- bilayer HfNI: ML-r2SCAN+rVV10 (remark: this method failed a lab check) work of adhesion (W_ad) 0.28 J m-2
- TiNi5 [F-43m]: ML-r²SCAN bulk elastic modulus 212 GPa